Machine-learning estimates, not calculations

Calculations on NbP(101) [I41md] on Na(110) [Im-3m] with ML-estimated r2SCAN+rVV10 yield an interfacial work of separation of 1.7 J m-2.